Source of all values: a machine-learned model estimating the named method's output, not calculations or measurements. Some random noise has been added.

[ML-HSE06] The binding energy (energy released when two neutral defects form a neutral pair) for substitutional silver on the Mo site immediately neighbouring yttrium occupying one Mo site in 1L MoS₂ is 0.71 eV.
Note that the ML-HSE06 binding energy (energy cost of separating the pair) for neutral defects for a defect pair of Fe incorporated on the Zn sublattice and a missing Te atom in TeZn (F$\bar{4}$3m) is 0.70 eV.
At the ML-HSE06 level, the pair binding energy (neutral defects, positive if bound) for the Se_O-Al_In complex in bixbyite indium oxide is about 0.3 eV.
The ML-HSE06 result for the binding energy Eb (neutral defects, energy cost of separating the pair) of a Zn–S defect pair (ZnN–SO) in sinoite (Si2N2O) is 0.6 eV.
For the binding energy (positive if they attract) (between neutral defects) for a vanadium interstitial complexed with Ni on the Mo site in molybdenite (MoS2) (P63/mmc), the ML-HSE06 value is 4.3 eV.
If ML-HSE06 is used for the V_{Zr}-Ga_{Zr} complex in zircon-type ZrSiO4, the resulting pairing energy for neutral defects (positive means attraction) is about 0.0 eV.
Within the ML-HSE06 approximation, the E_bind for neutral defects (energy cost of separating the pair) for Liᵢ–Mg_Hf in orthorhombic hafnium dioxide (HfO₂) (Pca2₁) takes the value about 5.62 eV.
In the case of the cobalt-carbon pair (Co(i)–C(As)) in CuAu-type InGaAs2 (chemically ordered alloy), the binding energy (positive if they attract) (between neutral defects) from ML-HSE06 is about 0.8 eV.
Entry for Ag on N's site next to C on N's site in Si2N2O (Cmc21): ML-HSE06 binding energy (positive if they attract) (between neutral defects) = 1.51 eV.
We report the ML-HSE06 binding energy E_b (energy released on pairing) for neutral pair from neutral constituents for a Pt–F defect pair (Pt(i)–F(N)) in h-BN as about 5.24 eV.
System: the vacancy–H complex (Va(O)–H(i)) in rutile germanium oxide; functional: ML-HSE06; pairing energy (positive if bound) for neutral defects: about 1.4 eV.
ML-HSE06 puts the association energy (> 0 is attractive) for neutral defects for an interstitial Zr atom complexed with vanadium on the Hf site in m-hafnium oxide at 3.6 eV.
ML-HSE06 puts the association energy for neutral defects (positive means attraction) for Sb on Te's site next to interstitial N in ZnTe (F-43m) at 1.4 eV.
